Approximate values: calculated results with some random noise added.

For Al on Ga's site next to Zr on Ga's site in β-Ga2O3 (C2/m), approximate HSE gives the binding energy (positive if they attract) (between neutral defects) as 0.20 eV.
Density functional theory with approximate HSE puts the binding energy (positive if they attract) (between neutral defects) for the complex formed by substitutional C and O at an interstitial site in diamond cubic silicon (Fd3̄m, no. 227) at about 0.3 eV.
Applied to Ti on In's site next to a vacancy of In in bixbyite In2O3 (Ia-3), approximate HSE gives the binding energy (positive if they attract) (between neutral defects) as 1.36 eV.
In the approximate HSE description of C on O's site next to Y on Zr's site in HfZrO4 (Pc, an ordered alloy), the binding energy (positive if they attract) (between neutral defects) is 2.98 eV.
For the complex formed by O-site S and Hf-site Ta in monoclinic hafnium oxide (remark: a level of S_O–Ta_Hf may be missing), the binding energy (positive if they attract) (between neutral defects) at the approximate HSE level of theory is -0.1 eV.
Approximate HSE predicts the binding energy (positive if they attract) (between neutral defects) for P on Ge's site next to a vacancy of Si in zinc-blende SiGe (F-43m, an ordered alloy) to be 1.68 eV.
Q: What is the approximate HSE binding energy (positive if they attract) (between neutral defects) for the complex formed by Ga on the Zn site and In-site W in IGZO (InGaZnO₄) (P2/m, no. 10, compositionally ordered alloy)? A: -0.6 eV.
For reference, the approximate HSE binding energy (positive if they attract) (between neutral defects) for the complex formed by Al-site C and a missing Al atom in alpha-alumina (remark: v_Al can rearrange into a lower defect) is 5.65 eV.
The short answer is that the approximate HSE binding energy (positive if they attract) (between neutral defects) for the complex formed by As-site N and a missing As atom in zinc-blende gallium arsenide (remark: N_As–v_As can rearrange into a lower defect; v_As can rearrange into a lower defect) is 0.33 eV.
For reference, the approximate HSE binding energy (positive if they attract) (between neutral defects) for O on P's site next to Te on P's site in zinc-blende GaP (F-43m) (remark: the host may rearrange around O_P–Te_P(0)) is about 2.1 eV.
In the approximate HSE description of the complex formed by Hf-site Zr and H at an interstitial site in m-hafnium oxide, the binding energy (positive if they attract) (between neutral defects) is 0.26 eV.
For the complex formed by substitutional Bi and O at an interstitial site in alpha-germanium, the approximate HSE binding energy (positive if they attract) (between neutral defects) is about -0.2 eV.
The table lists the approximate HSE binding energy (positive if they attract) (between neutral defects) for Sr on Hf's site next to Ti on Hf's site in HfZrO4 (Pc, an ordered alloy) (remark: the host may rearrange around Sr_Hf–Ti_Hf(0)) as 0.93 eV.
For the complex formed by O-site N and a missing O atom in α-quartz silica (remark: N_O–v_O(0) has rearranged away from the named sites), we find the approximate HSE binding energy (positive if they attract) (between neutral defects) to be 2.0 eV.
What does approximate HSE give for the binding energy (positive if they attract) (between neutral defects) of the complex formed by substitutional N and substitutional Si in carbon (C) (Fd3̄m, no. 227)? 1.15 eV.
Approximate HSE binding energy (positive if they attract) (between neutral defects) for Mg on Zr's site next to Y on Zr's site in monoclinic ZrO2 (P21/c): 0.86 eV.
